Wherever a method is named below, the value is a machine-learned estimate of what it would give, not a calculation or measurement. Some random noise has been added.

When the Ti-Al pair (Ti$_{i}$–Al$_{i}$) in zincblende zinc monosulfide is treated with ML-HSE06, the binding energy of the complex (neutral pair from neutral constituents, energy released on pairing) is 2.1 eV.
The ML-HSE06 value of the pair binding energy for neutral pair from neutral constituents (> 0 is attractive) for a defect pair of fluorine replacing oxygen and an oxygen monovacancy in zircon (ZrSiO4) is 0.62 eV.
The ML-HSE06 functional places the binding energy (positive if they attract) (between neutral defects) for a vacancy of P next to As on P's site in zinc-blende InP (F-43m) at 0.9 eV.
The ML-HSE06 binding energy Eb (positive = bound) for neutral defects for Fe on In's site next to Sn on In's site in bixbyite In2O3 (Ia-3) is 0.0 eV.
The ML-HSE06 value of the binding energy E_b (neutral pair from neutral constituents, > 0 is attractive) for C at the Ge position adjacent to Ni in an interstitial position in rutile GeO₂ is about 3.1 eV.
For reference, the ML-HSE06 binding energy (neutral defects, energy released on pairing) for Bi on O's site next to interstitial Mn in HfO2 (Pca21) is 3.2 eV.
At the ML-HSE06 level, the pair binding energy for neutral defects (positive means attraction) for Cr on Ga's site next to interstitial W in wurtzite GaN (P63mc) is 2.4 eV.
The complex binding energy (neutral defects, positive means attraction) obtained with ML-HSE06 for interstitial Hf next to interstitial O in ceria (CeO2) (Fm-3m) is 2.04 eV.
The ML-HSE06 binding energy (positive if they attract) (between neutral defects) for Cl on Se's site next to Te on Se's site in 2H-WSe2 (P63/mmc) is 0.34 eV.
